Surrogate-model predictions

tetragonal O3SrTi (I4/mcm), Al_Ti-P_Sr pair | surrogate hybrid DFT (HSE06) (remark: shallow levels aren't counted) | E(0/-2) - E_VBM: 3.15 eV
α-Al2O3 (R-3c), F_O-Li_Al pair | estimated hybrid DFT (HSE06) | Eb (isolated defects minus complex) for neutral pair from neutral constituents: 8.03 eV
β-Ga2O3 (C2/m), W on Ga's site next to interstitial Li | estimated hybrid DFT (HSE06) | Eb (isolated defects minus complex) for (W_Ga–Li_i)^{+4} from W_Ga^{+3} + Li_i^{+1}: -1.01 eV
diamond-cubic Si, interstitial vanadium diffusion, charge state -1 | ML-DFT (r2SCAN) | migration barrier: 1.44 eV
3C-CSi (F-43m), Au_C-C_Si pair | surrogate hybrid DFT (HSE06) (remark: shallow levels aren't counted) | E(+2/+1) - E_VBM: 0.17 eV
cuprite Cu2O, interstitial Sb diffusion, charge state +1 | ML-predicted DFT (r2SCAN) | migration barrier: 0.59 eV
bixbyite O3Y2, interstitial B diffusion, charge state +3 | ML-predicted DFT (r2SCAN) | migration barrier: 2 eV
zinc-blende ZnSe (F-43m), Cu on Zn's site next to Re on Zn's site | ML-predicted hybrid DFT (HSE06) (remark: shallow levels aren't counted) | E(+1/0) - E_VBM: 0.65 eV
zinc-blende GeSi, Be_Ge-Sn_Ge pair, an ordered alloy | ML-predicted hybrid DFT (HSE06) | Eb (isolated defects minus complex) for EF at midgap: 0.04 eV
hexagonal La2O3 (P-3m1), Cu_La-Fe_i pair | ML-estimated hybrid DFT (HSE06) | Eb (isolated defects minus complex) for (Cu_La–Fe_i)^{-2} from Cu_La^{-2} + Fe_i^{0}: 0.98 eV
ZnTe (F-43m), Mg on Zn's site next to interstitial Ni | ML-predicted hybrid DFT (HSE06) | Eb (isolated defects minus complex) for (Mg_Zn–Ni_i)^{+1} from Mg_Zn^{0} + Ni_i^{+1}: 0.13 eV
InGaZnO4 (P2/m), Ag on Zn's site next to Ti on Zn's site, an ordered alloy | surrogate hybrid DFT (HSE06) | Eb (isolated defects minus complex) for (Ag_Zn–Ti_Zn)^{+1} from Ag_Zn^{-1} + Ti_Zn^{+2}: 0.81 eV
CaF2 (Fm-3m), O_F-Ni_i pair | ML-estimated hybrid DFT (HSE06) | Eb (isolated defects minus complex) for EF at midgap: 1.3 eV
HfO2 (Pca21), B on Hf's site next to interstitial O | ML-predicted hybrid DFT (HSE06) | Eb (isolated defects minus complex) for (B_Hf–O_i)^{+1} from B_Hf^{0} + O_i^{+1}: 2 eV
2H-AlN, Li_Al-Cr_i pair | surrogate hybrid DFT (HSE06) (remark: shallow levels aren't counted) | E(-1/-2) - E_VBM: 5.24 eV
α-quartz GeO2, interstitial Bi diffusion, charge state +3 | ML-predicted DFT (r2SCAN) | migration barrier: 0.96 eV